triclinic Ti2AgO6 (1 0 0) surface (P-1) | ML-r2SCAN+U+rVV10 | surface energy: 0.73 J/m²